Estimates, from a fitted model

Each compound, then its ML-estimated Debye temperature [K]
ErNi₀.₉₀₂₄Pd₀.₀₅₇₆Sb = 314
LiGa₁.₉₄Au₀.₀₆Pt = 248
Cs3N = 86.5
BaCd₂Bi₂ = 153
P4/mbm Ce₂Pd₁.₉₅Mg₁.₀₅ = 191
Ce3Sn4Pt3 = 228
YRh4C4 = 417
I222 BaAg₂SiSe₄ = 176
LaSb₃Sn = 194
SrPtBi = 177
LaGa12Ru4 = 333
GdScNi₂AgSb₃ = 255
Zn₀.₇Fe₀.₃F₂ = 417
Ti0.3AsZr0.7 = 379
NaTeCl₂ = 161
ScGeS₃ = 282